Estimated by a model fitted to DFT

Calculations on Pm-3m SrTl(100) on P-3m1 Ag2F(01-11) with ML-estimated r2SCAN+rVV10 yield a work of separation of 2.72 J/m².
Calculations on P4/mmm FePd(001) on Pmn21 WTe2(001) with ML-estimated r2SCAN+rVV10 yield a work of separation of 1.54 J/m².